# Machine-learning estimates for possibly hypothetical materials (not simulated directly)

tetragonal UCuSb$_2$ [P4/nmm]
functional: ML-r²SCAN
bare plasma frequency ω$_{pl}$: 3.55 eV

orthorhombic La$_3$Sc$_2$V$_5$Ge$_{10}$ [Ama2]
functional: ML-r2SCAN, from the Fermi surface
direction-averaged plasma frequency: 1.32 eV

tetragonal YMgBN [P4/nmm]
functional: ML-r²SCAN
bare plasma frequency ω$_{pl}$: 4.37 eV

trigonal Ag$_2$Cu$_3$Au$_2$ [P3m1]
functional: ML-r²SCAN
bare plasma frequency ω$_{pl}$: 7.65 eV

LaSi2Zn [P4/mmm]
functional: ML-r²SCAN
bare plasma frequency ω$_{pl}$: 5.42 eV

tetragonal Sr$_2$Co$_2$Rh$_3$B$_4$ [P4/nbm]
functional: ML-r²SCAN
bare plasma frequency ω$_{pl}$: 2.75 eV

monoclinic Sc$_3$Ga$_3$Al [C2/m]
functional: ML-r²SCAN
bare plasma frequency ω$_{pl}$: 2.53 eV

monoclinic NiPd$_2$Cu$_6$ [C2/m]
functional: ML-r²SCAN
bare plasma frequency ω$_{pl}$: 5.30 eV

triclinic Mo$_3$Se$_2$S$_2$ [P1]
functional: ML-r²SCAN
plasma energy ħω_p (r2SCAN): 1.10 eV

tetragonal Sr$_2$IrZnSn$_2$ [P$\bar{4}$m2]
functional: ML-r²SCAN
bare plasma frequency ω$_{pl}$: 3.59 eV

Ca2Cu3Al5 [Ibam]
functional: ML-r²SCAN
bare plasma frequency ω$_{pl}$: 4.86 eV

monoclinic MgPtSi$_2$ [P2$_1$/m]
functional: ML-r²SCAN
bare plasma frequency ω$_{pl}$: 4.55 eV